Predictions of a model fitted to DFT for possibly hypothetical materials:

Calculations on a Cu$_3$Zn gate electrode on a-HfSiO$_4$ with ML-r²SCAN (remark: a learned potential made the glass; this method failed a lab check) yield an effective metal work function of 4.2 eV.
Calculations on a crystalline AuMo gate electrode on a-Al$_2$O$_3$, with 7 interfacial O atoms per nm² with ML-r²SCAN (remark: a learned potential made the glass; this method failed a lab check) yield an effective metal work function of 5.7 eV.
Calculations on a crystalline Hf$_3$V gate electrode on a-Al$_2$O$_3$ with ML-r²SCAN (remark: a learned potential made the glass; this method failed a lab check) yield an effective metal work function of 3.6 eV.
Calculations on largely disordered AlTl on amorphous SiO2 with ML-r²SCAN (remark: a learned potential made the glass; this method failed a lab check) yield an effective metal work function of 3.8 eV.
With ML-r²SCAN, we obtain for a Nb$_3$Al gate electrode on a-ZrO$_2$, with 4.5 interfacial O atoms per nm² (remark: a learned potential made the glass; this method failed a lab check) an effective metal work function of 3.9 eV.
With ML-r²SCAN, we obtain for an Y$_3$Ru gate electrode on a-Al$_2$O$_3$ (remark: a learned potential made the glass; this method failed a lab check) an effective metal work function of 3.4 eV.
With ML-r²SCAN, we obtain for a Hf$_3$Si gate electrode on a-SiO$_2$ (remark: a learned potential made the glass; this method failed a lab check) an effective metal work function of 3.8 eV.
With ML-r²SCAN, we obtain for crystalline W3ZrC4 on amorphous ZrO2 (remark: a learned potential made the glass; this method failed a lab check) an effective metal work function of 4.0 eV.
With ML-r²SCAN, we obtain for a Be gate electrode on a-SiO$_2$ (remark: a learned potential made the glass; this method failed a lab check) an effective metal work function of 3.8 eV.
With ML-r²SCAN, we obtain for a largely disordered Mo$_3$Ca gate electrode on a-ZrO$_2$ (remark: a learned potential made the glass; this method failed a lab check) an effective metal work function of 3.6 eV.
Calculations on a CaHf gate electrode on a-HfO$_2$, with 2 interfacial O atoms per nm² with ML-r²SCAN (remark: a learned potential made the glass; this method failed a lab check) yield an effective metal work function of 3.3 eV.
Calculations on a GaW gate electrode on a-Al$_2$O$_3$ with ML-r²SCAN (remark: a learned potential made the glass; this method failed a lab check) yield an effective metal work function of 4.1 eV.
With ML-r²SCAN, we obtain for a crystalline W$_3$ScN$_4$ gate electrode on a-Al$_2$O$_3$, with 2 interfacial O atoms per nm² (remark: a learned potential made the glass; this method failed a lab check) an effective metal work function of 4.1 eV.
With ML-r²SCAN, we obtain for a largely disordered CdPt gate electrode on a-HfSiO$_4$, with 4.5 interfacial O atoms per nm² (remark: a learned potential made the glass; this method failed a lab check) an effective metal work function of 5.6 eV.
Calculations on an AgMg gate electrode on a-ZrO$_2$ with ML-r²SCAN (remark: a learned potential made the glass; this method failed a lab check) yield an effective metal work function of 3.6 eV.
Calculations on a Mo$_3$Sc gate electrode on a-ZrO$_2$ with ML-r²SCAN (remark: a learned potential made the glass; this method failed a lab check) yield an effective metal work function of 3.7 eV.
With ML-r²SCAN, we obtain for a TaZr gate electrode on a-HfO$_2$ (remark: a learned potential made the glass; this method failed a lab check) an effective metal work function of 3.6 eV.
Calculations on a largely disordered LaRe gate electrode on a-ZrO$_2$, with 2 interfacial O atoms per nm² with ML-r²SCAN (remark: a learned potential made the glass; this method failed a lab check) yield an effective metal work function of 3.4 eV.
With ML-r²SCAN, we obtain for a crystalline AgPt gate electrode on a-HfO$_2$, with 7 interfacial O atoms per nm² (remark: a learned potential made the glass; this method failed a lab check) an effective metal work function of 6.4 eV.
Calculations on a crystalline W$_3$ZrC$_4$ gate electrode on a-Al$_2$O$_3$ with ML-r²SCAN (remark: a learned potential made the glass; this method failed a lab check) yield an effective metal work function of 4.0 eV.
Calculations on a crystalline Ir$_3$Tc gate electrode on a-Al$_2$O$_3$ with ML-r²SCAN (remark: a learned potential made the glass; this method failed a lab check) yield an effective metal work function of 5.2 eV.
Calculations on crystalline Zr3TiN4 on amorphous Al2O3 with ML-r²SCAN (remark: a learned potential made the glass; this method failed a lab check) yield an effective metal work function of 3.1 eV.
Calculations on a crystalline Hf$_3$PdN$_4$ gate electrode on a-HfO$_2$ with ML-r²SCAN (remark: a learned potential made the glass; this method failed a lab check) yield an effective metal work function of 3.9 eV.
With ML-r²SCAN, we obtain for a crystalline AlV gate electrode on a-HfSiO$_4$ (remark: a learned potential made the glass; this method failed a lab check) an effective metal work function of 4.0 eV.